Rough figures, taken from calculations and perturbed at random

Crystal & Case & Theory & Remark & Binding energy (positive if they attract) (Si_Al(-3) + Ti_Al(-1) → Si_Al–Ti_Al(-4)) [eV] \\
\hline
α-Al2O3 & Ti atom occupying an Al site beside Si at an Al site & approximate HSE06 & some electrons of Si_Al(-3) may be the host's own & -0.69 \\